Machine-learning estimates, not calculations

{"formula": "hexagonal MoN (112̄0)/hexagonal LiPd (101̄1) junction", "xc": "ML-predicted r2SCAN+rVV10", "work of separation (WoS) [J/m2]": 3.2}